A fitted model's guesses.

When Hf3H2PdO8 [P6_3/mcm, #193] is calculated with ML-hybrid DFT (HSE06), the estimated band-gap energy is 2.45 eV.
We ran ML-hybrid DFT (HSE06) on NaScP2O7 [P21/c] and found that its estimated band-gap energy is 7.11 eV.